Estimates, from a fitted model

Table. ML-estimated refractive index.
Li3CoZn3F12: 1.5
(NH₄)₂Cd₂(MoO₄)₃: 1.8
Cs₂Mn₂O₁₂S₃: 1.6
Na₂O₆Ti₂Zn [R3̄]: 1.9
Ti₂LaTl₄F₁₅: 1.7
Y6CrO12: 2.1
TaAg₃S₄: 2.3
KLiSeO4: 1.5